Estimated by a model fitted to DFT

compound & theory & remark & result \\
\hline
tetragonal Ta$_2$Si(101)/hexagonal Sr(10$\bar{1}$1) interface & ML-r2SCAN+rVV10 & - & separation work 1.85 J/m2 \\
hexagonal WN(10$\bar{1}$0)/cubic RuAl(100) interface & ML-r2SCAN+rVV10 & - & separation work 4.92 J/m2 \\
monoclinic Ta$_2$Te$_3$(20$\bar{1}$)/cubic HfMo$_2$(100) interface & ML-r2SCAN+rVV10 & - & separation work 1.83 J/m2 \\
cubic Cu$_2$O(110)/tetragonal Ba$_3$In$_2$O$_6$(001) interface & ML-r2SCAN+rVV10 & - & separation work 1.61 J/m2 \\
cubic FeNi$_3$(110)/tetragonal NbGa$_3$(001) interface & ML-r2SCAN+rVV10 & - & separation work 4.16 J/m2 \\
cubic Bi$_2$Ir$_2$O$_7$(110)/monoclinic LiTa$_3$O$_8$(110) interface & ML-r2SCAN+rVV10 & this method failed a lab check: work of separation & separation work 0.77 J/m2 \\
film of Ru(0001) on W-terminated CuAl2-structured W$_2$B(001) & ML-r2SCAN+rVV10 & this method has passed no lab check, and failed one on pairs that react & ideal work of separation (W$_{sep}$) 6.23 J/m2 \\
Fm-3m Al(111) on I4/mmm TiH2(101) & ML-r2SCAN+rVV10 & - & separation work 1.75 J/m2 \\
orthorhombic CaH$_2$(100)/cubic ZnSe(110) interface & ML-r2SCAN+rVV10 & - & separation work 0.71 J/m2 \\
tetragonal In(110)/tetragonal Ba$_2$ZrO$_4$(001) interface & ML-r2SCAN+rVV10 & this method failed a lab check: work of separation & separation work 0.65 J/m2 \\
cubic YB$_{12}$(110)/cubic LaRh$_2$(110) interface & ML-r2SCAN+rVV10 & - & separation work 3.93 J/m2 \\
F-43m GaN(111)A on P-3m1 Tm2O2S(0001) & ML-r2SCAN+rVV10 & - & separation work 2.39 J/m2 \\
cubic NdB$_6$(111)/hexagonal V$_2$AlC(0001) interface & ML-r2SCAN+rVV10 & - & separation work 3.98 J/m2 \\
trigonal Hf$_2$N$_2$S(01$\bar{1}$1)/tetragonal Ba$_2$HfS$_4$(001) interface & ML-r2SCAN+rVV10 & - & separation work 0.56 J/m2 \\
tetragonal In(001)/tetragonal KAlF$_4$(001) interface & ML-r2SCAN+rVV10 & this method failed a lab check: work of separation & separation work 0.16 J/m2 \\
cubic TaIr$_3$(100)/tetragonal Gd$_2$BiO$_2$(001) interface & ML-r2SCAN+rVV10 & - & separation work 4.06 J/m2 \\
cubic Au(111)/cubic BN(100) interface & ML-r2SCAN+rVV10 & this method failed a lab check: work of separation & separation work 1.38 J/m2 \\
cubic Al(110)/cubic Co(111) interface & ML-r2SCAN+rVV10 & - & separation work 3.42 J/m2 \\
hexagonal GaS(0001)/hexagonal BeO(0001)A interface & ML-r2SCAN+rVV10 & - & separation work 0.3 J/m2 \\
cubic MgAg(100)/cubic HoHg(110) interface & ML-r2SCAN+rVV10 & - & separation work 1.93 J/m2 \\
hexagonal Zr$_5$Si$_3$(0001)/rhombohedral PtTe(0001) interface & ML-r2SCAN+rVV10 & - & separation work 2.08 J/m2 \\
hexagonal Sr(10$\bar{1}$1)/tetragonal TaNi$_2$(110) interface & ML-r2SCAN+rVV10 & - & separation work 2.13 J/m2 \\
cubic Au(110)/cubic Sc$_4$C$_3$(110) interface & ML-r2SCAN+rVV10 & this method failed a lab check: work of separation & separation work 3.05 J/m2 \\
orthorhombic Ir$_2$Si(100)/tetragonal Sn(100) interface & ML-r2SCAN+rVV10 & - & separation work 3.31 J/m2 \\
hexagonal Pt$_2$B(10$\bar{1}$0)/hexagonal NiSb(0001) interface & ML-r2SCAN+rVV10 & - & separation work 3.45 J/m2 \\
C2/m NbAs2(001) on I4/mcm CuAl2(101) & ML-r2SCAN+rVV10 & - & separation work 2.6 J/m2 \\
film of Sr(111) on Al-terminated aluminium diboride-structured AlB$_2$(0001) & ML-r2SCAN+rVV10 & this method has passed no lab check, and failed one on pairs that react & ideal work of separation (W$_{sep}$) 1.42 J/m2 \\
orthorhombic BaPd(111)/cubic CoSb$_3$(110) interface & ML-r2SCAN+rVV10 & this method failed a lab check: work of separation & separation work 1.57 J/m2 \\
film of Os(0001) on β-NaFeO2-structured LiGaO$_2$(100) & ML-r2SCAN+rVV10 & this method failed a lab check: a work of adhesion's change between two substrates & ideal work of separation (W$_{sep}$) 2.02 J/m2 \\
orthorhombic NdRhO$_3$(100)/orthorhombic OsSb$_2$(110) interface & ML-r2SCAN+rVV10 & - & separation work 1.44 J/m2 \\
film of AgMg(110) on Al-terminated 211 MAX-structured Ta$_2$AlC(0001) & ML-r2SCAN+rVV10 & this method has passed no lab check, and failed one on pairs that react & ideal work of separation (W$_{sep}$) 2.4 J/m2 \\
P4/nmm PaAs2(001) on R-3m RbErS2(10-11) & ML-r2SCAN+rVV10 & this method failed a lab check: work of separation & separation work 0.56 J/m2 \\